Values estimated by a neural network for real and hypothetical materials (not calculations):

CuNd3S7Si [P6_3, #173] by ML-DFT (r2SCAN) => bulk modulus K 71 GPa
Cl3LiSTi [P2/m, #10] by ML-DFT (r2SCAN) => ε(0) 24
Ga15Ge7Se51Si27 glass by ML-r²SCAN+D3 (remark: a learned potential made the glass) => energy of formation (E_form) -0.3 eV/atom
amorphous Ge31Sn24Zn24As21 oxide by ML-r²SCAN+rVV10 (remark: a learned potential made the glass) => formation energy relative to the pure elements -1.7 eV/atom